Estimates, from a fitted model

Columns: ML-estimated thermionic work function [eV]; ML-estimated incompressibility [GPa]; ML-estimated formation energy [eV/atom]; ML-estimated characteristic Debye temperature [K]
GdW<sub>2</sub> (space group I4/mmm) | 3.3 153 0.06 250
P<sub>7</sub>Se<sub>8</sub> | 4.9 12.7 -0.13 170
BiTePd2F5 | 5.4 47.8 -1.6 190
SrCoO<sub>2</sub> | 3.2 97 -2.2 360
Li<sub>2</sub>TeI<sub>6</sub> | 5.0 15.6 -0.70 130
Al<sub>6</sub>Rh (space group Pm-3m) | 4.3 109 -0.40 470
Ga<sub>2</sub>BiSe<sub>4</sub> | 5.0 26.7 -0.61 190
La<sub>2.04</sub>Sr<sub>0.96</sub>Mn<sub>2</sub>O<sub>7</sub> | 3.8 135 -3.0 430